Output of a DFT surrogate for materials that may not exist

formula & space group & case & theory & E$_{mig}$ [eV] \\
\hline
InSc$_3$Li$_4$S$_8$ & R-3m & sulfur vacancy diffusion, ion charge: -2, path: the easiest & ML-r2SCAN on a learned potential's paths & 1.1 \\
columbite-type magnesium niobate & - & Mg$_{\mathrm{i}}$ migration, ion charge: 2, path: the easiest & ML-r2SCAN+U on a learned potential's paths & 1.6 \\
anti-ReO3 copper nitride & - & Cu$_{\mathrm{i}}$ migration, ion charge: 1, path: the easiest & ML-r2SCAN on a learned potential's paths & 0.7 \\
strontium orthosilicate & Pnma & strontium vacancy diffusion, ion charge: 2, path: the easiest & ML-HSE06 on a learned potential's paths & 1.0 \\
WBi$_3$O$_7$ & Cmcm & bismuth vacancy diffusion, ion charge: 3, path: the easiest & ML-r2SCAN on a learned potential's paths & 1.6 \\
Zr6O & P-31c & O migration by the interstitial mechanism, path: the easiest & ML-r2SCAN on a learned potential's paths & 2.0 \\
barium orthotitanate & Pbam & barium vacancy diffusion, ion charge: 2, path: the easiest & ML-HSE06 on a learned potential's paths & 0.6 \\
V$_2$B & Fddd & vanadium vacancy diffusion, path: the easiest & ML-r2SCAN on a learned potential's paths & 1.7 \\